Values estimated by a neural network for real and hypothetical materials (not calculations):

ML-r2SCAN+rVV10 gives Mo2WS3O3 (P-3m1) (at 300 K) a median lifetime (heat carriers) of 40.4 ps.

ML-r2SCAN+U predicts that Li2Pd(SO4)2 (P21/c) (at 300 K) has a median lifetime (heat carriers) of 8.0 ps.

ML-r2SCAN meta-GGA predicts that Ba3PbZr2O9 (P-3m1) (at 300 K) has a median lifetime (heat carriers) of 2.25 ps.

ML-r2SCAN+rVV10 predicts that ZnBeTeSe (No. 160) (at T = 300 K) has a median lifetime (heat carriers) of 59 ps.